Calculated results with some random noise added

At the approximate HSE06 level, the N_O-F_i complex in monoclinic HfO2 (remark: N_O–F_i(+4) can rearrange into a lower defect; the host may rearrange around N_O–F_i(+4); N_O–F_i can rearrange into a lower defect; the host may rearrange around F_i(0); F_i can rearrange into a lower defect) shows a binding energy of the complex formed via N_O(+4) + F_i(0) → N_O–F_i(+4) of 2.11 eV.

At the approximate HSE06 level, the Cl_C-Sc_Si pair in 4H-SiC shows a ε(0/-1) referenced to the valence band edge of 2.49 eV.

According to approximate HSE06, La on Al's site next to a vacancy of Al in α-Al2O3 (space group R-3c) (remark: La_Al–v_Al(-3) may not be converged; La_Al–v_Al can rearrange into a lower defect) has a -1/-3 level relative to the VBM of 2.54 eV.

According to approximate r2SCAN, substitutional S on the Si sublattice diffusing with a Si vacancy in charge state 0 in Si (space group Fd-3m) (diamond-cubic) (remark: By r2SCAN's final energies the form with 2 unpaired electrons is 0.03 eV lower, but its own barrier failed a test; By HSE06's final energies the form with 2 unpaired electrons is 0.12 eV lower, but its own barrier failed a test) has a migration energy (in all three dimensions) of 1.78 eV.